Machine-learned estimates follow: all values approximate what the named method would give, and none is a calculation or measurement. Some random noise has been added.

Surrogate r2SCAN | Ag(111) in contact with SiO2(101) (α-cristobalite structure) across an interface containing B at a dose of 1.3e15 cm^-2 (remark: not checked against measurements) | relaxed film-substrate work of separation | 0.1 J/m2
Applied to the La(001)-on-wurtzite-type GaN(11-20) interface carrying a sheet density of 1.8e14 C atoms per cm² (remark: not checked against measurements), surrogate r2SCAN gives the interfacial work of separation as 2.3 J/m².
[surrogate r2SCAN] The film-substrate work of separation (including relaxation, with the impurity remaining on the surface where it is more stable) for Ta(110) bonded to BeO(11-20) (wurtzite structure) with an amount of S equivalent to 0.81 ML in between (remark: not checked against measurements) is 0.17 J/m².
For a system consisting of the Au(111)/B-ended aluminium diboride-type NbB2(0001) boundary decorated with F at an areal density of 12.0 nm^-2 (remark: this method has passed no lab check, and failed one on pairs that react), the surrogate r2SCAN+rVV10 relaxed separation energy per unit area is about 0.5 J/m².
